Estimated by a model fitted to DFT

Q: What does ML-estimated HSE06 give for Zn on Y's site next to Zn on Y's site in bixbyite Y2O3 (remark: shallow levels aren't counted)?
A: The ε(-1/-2) above the valence band maximum is 1.59 eV.

Task: estimate the ML-estimated HSE06 result for a complex of substitutional boron on the hafnium sublattice and a Ba_Hf substitution in monoclinic HfO2 (remark: shallow levels aren't counted).
Answer: 0/-1 ionization level above the VBM 0.9 eV

Task: estimate the ML-estimated HSE06 result for a nearest-neighbor pair of silicon in place of one gallium atom and manganese on the gallium site in beta-Ga2O3 (space group C2/m) (remark: shallow levels aren't counted).
Answer: (+2/+1) level measured from the valence band maximum 1.36 eV